# Estimates from a network trained on simulations for known or invented materials (not simulated directly)

[ML-RPBE] Fe₅Al₄Si [P4/mmm, no. 123], (110) facet: adsorption energy of O by RPBE = -0.7 eV
[ML-BEEF-vdW, on RPBE's structures] NiP₂ [Fm3̄m, no. 225], (111) facet: adsorption energy of H by BEEF-vdW = -0.2 eV
[ML-RPBE] GaV₂O₄ [Cm, no. 8], (010) facet: adsorption energy of OH by RPBE = -1.1 eV
[ML-RPBE] KMn2C2 [I4/mmm], (001) surface: adsorption energy of H2O by RPBE = -0.5 eV
[ML-RPBE] TaAl₃ [R3̄m, no. 166], (0001) facet: adsorption energy of H by RPBE = -0.2 eV
[an ML model of the study of adsorption in HSE06+D4 (starting from r2SCAN+rVV10's structures)] Ta3V5Ge5Sb2O5 [P-4m2], (112) surface: adsorption energy of CO by HSE06+D4 = -1.9 eV
[ML-r²SCAN] Mg₂TiGa [P4/mmm, no. 123], (113) facet: adsorption energy of F by r2SCAN = -2.5 eV
[ML-RPBE] InSbSe [Pbam], (100) surface: adsorption energy of OH by RPBE = 1.0 eV
[an ML model of the study of adsorption in HSE06+D4 (starting from r2SCAN's structures)] TlV₃O₉ [C2/c, no. 15], (010) facet: adsorption energy of CO by HSE06+D4 = -0.5 eV
[an ML model of the study of adsorption in HSE06+D4 (starting from r2SCAN's structures)] NbGaSi [Cmcm, no. 63], (110) facet: adsorption energy of C by HSE06+D4 = 2.2 eV
[ML-r²SCAN] YP₃O₉ [Cc, no. 9], (021) facet: adsorption energy of CH3 by r2SCAN = 0.5 eV
[an ML model of the study of adsorption in HSE06+D4 (starting from r2SCAN's structures)] CuV₃O₉ [P6̄c2, no. 188], (101̄4) facet: adsorption energy of H by HSE06+D4 = -2.5 eV
[an ML model of the study of adsorption in HSE06 (starting from r2SCAN's structures)] TaSeBr₃ [P2/c, no. 13], (010) facet: adsorption energy of H by HSE06 = 1.4 eV
[ML-RPBE] Cr4Sb [Fdd2], (101) surface: adsorption energy of H by RPBE = -0.7 eV
[ML-r²SCAN] CaSc₂UTi₄O₁₄ [P1̄, no. 2], (001) facet: adsorption energy of CO by r2SCAN = -0.7 eV
[ML-RPBE] CuInS2 [I-42d], (110) surface: adsorption energy of OH by RPBE = 0.8 eV
[an ML model of the study of adsorption in HSE06 (starting from r2SCAN's structures)] CrRh4 [I4/m], (231) surface: adsorption energy of NH3 by HSE06 = -1.0 eV
[ML-RPBE] ZrBeP2 [I-42d], (110) surface: adsorption energy of OH by RPBE = -0.7 eV
[ML-r²SCAN] Fe₂LiSi [Fm3̄m, no. 225], (110) facet: adsorption energy of S by r2SCAN = -2.8 eV
[an ML model of the study of adsorption in HSE06 (starting from r2SCAN's structures)] IrSi₃Ga₂ [Cmc2₁, no. 36], (100) facet: adsorption energy of CO by HSE06 = -0.6 eV
[an ML model of the study of adsorption in HSE06+D4 (starting from r2SCAN's structures)] SrZnPtAs₂ [C2/m, no. 12], (001) facet: adsorption energy of H by HSE06+D4 = 0.0 eV
[an ML model of the study of adsorption in HSE06+D4 (starting from r2SCAN's structures)] Rh₂HfGa [I4/mmm, no. 139], (112) facet: adsorption energy of CO by HSE06+D4 = -1.7 eV
[ML-RPBE] ThTiN₂ [Amm2, no. 38], (211) facet: adsorption energy of CH3 by RPBE = -0.1 eV
[an ML model of the study of adsorption in HSE06 (starting from r2SCAN's structures)] CsN₈ [Cmmm, no. 65], (010) facet: adsorption energy of O by HSE06 = 2.6 eV
[an ML model of the study of adsorption in HSE06 (starting from r2SCAN's structures)] KInO₂ [R3̄m, no. 166], (101̄4) facet: adsorption energy of CO by HSE06 = -0.6 eV
[an ML model of the study of adsorption in HSE06+D4 (starting from r2SCAN's structures)] Mg₅In₄Zn₂ [P2/m, no. 10], (100) facet: adsorption energy of N by HSE06+D4 = -0.1 eV
[ML-RPBE] In₂SiBi₂Te₄ [P1̄, no. 2], (010) facet: adsorption energy of H by RPBE = 0.5 eV
[an ML model of the study of adsorption in HSE06+D4 (starting from r2SCAN+rVV10's structures)] Ge₃TeSe₂ [P3m1, no. 156], (112̄0) facet: adsorption energy of O by HSE06+D4 = 1.1 eV
[an ML model of the study of adsorption in HSE06 (starting from r2SCAN's structures)] Ba₅CaCd₃B₂O₁₂ [C2/m, no. 12], (100) facet: adsorption energy of F by HSE06 = 0.2 eV
[ML-r²SCAN] IrAl [Pm3̄m, no. 221], (110) facet: adsorption energy of O by r2SCAN = -0.2 eV
[ML-r²SCAN] IrGe [P2₁3, no. 198], (110) facet: adsorption energy of S by r2SCAN = -1.1 eV
[ML-RPBE] NiAs2Cu [Cmmm], (010) surface: adsorption energy of O by RPBE = 1.3 eV